# Approximate values from a learned model for materials that may not exist (not simulated directly)

Q: What does ML-r2SCAN with HSE06 band edges give for F replacing S in BiAl2S4 [P4/nnc, No. 126] (under the most favorable growth conditions for the defect) (remark: further charges may be stable)?
A: The formation energy with Fermi level at valence band top (charge -1) is 4.2 eV.

Task: estimate the ML-r2SCAN+rVV10 result for BaSrSF2 [P4mm, No. 99].
Answer: electron mass (in the ab plane) 0.5 m_e